1. Tb2NiRuPt [P4/mbm], (110) surface: ML-r2SCAN tensile surface stress τ averaged over in-plane directions 1.89 N/m
2. LaAsOS2 [P21/c], at 300 K: ML-r2SCAN median mean free path of heat-carrying phonons 27.6 nm
3. TiTc₃F₁₆ [R3m, #160]: ML-r2SCAN+U+rVV10 phonon free energy at 50 K 58.2 meV atom⁻¹
4. Cs₂HfCl₂F₄ [P3̄m1, #164]: ML-r2SCAN+rVV10 estimated Eg (with SOC) 6.24 eV
5. SrCu₆As₄ [P6̄m2, #187]: ML-r2SCAN estimated Eg (with SOC) 0.00 eV
6. NiPdAs2 [Pmma]: ML-r2SCAN ε2^inter(3 eV) 10.2
7. TlTiWO5F [P-1]: ML-HSE06 estimated min. direct gap (incl. SOC) 4.21 eV
8. cubic perovskite RbCaBr₃: ML-r2SCAN+rVV10 shifted to the HSE06 gap photon energy at which the direct absorption coefficient reaches 10 μm⁻¹ 6.34 eV
9. SrGd₄Al₄TiO₁₅ [Cmmm, #65]: ML-r2SCAN shifted to the HSE06 gap photon energy at which the direct absorption coefficient reaches 10 μm⁻¹ 5.15 eV
10. Co₂Pt₃O₈ [Pmn2₁, #31]: ML-r2SCAN FM stabilisation energy against the most favourable competing order -17 meV per magnetic atom
11. Sr₂Yb₂In₂N [I4₁/amd, #141]: ML-r2SCAN cohesive energy 3.24 eV/atom
12. Na2Ra6Ru2V2O17 [P63/mmc]: ML-r2SCAN Weiss temperature -168 K